Q: What does ML-r2SCAN+rVV10 give for I4/mmm CaO2(001) on R-3m Ge4As2Te7(0001) (remark: this method failed a lab check)?
A: The work of separation is 0.33 J/m2.